{"compound": "amorphous Nb₀.₉₅B₀.₀₅O₂.₄₅", "method": "ML-r²SCAN+rVV10", "remark": "a learned potential made the glass", "E_form [eV/atom]": -2.81}
{"compound": "interface of potassium tantalate with Na₀.₅K₀.₅TaO₃, pseudomorphic on K₀.₅Ag₀.₅TaO₃(001)", "method": "an ML model of a dielectric-dependent hybrid + spin-orbit coupling", "remark": "this method failed a lab check", "conduction band offset (K₀.₅Na₀.₅TaO₃ relative to KTaO₃) [eV]": 0.13}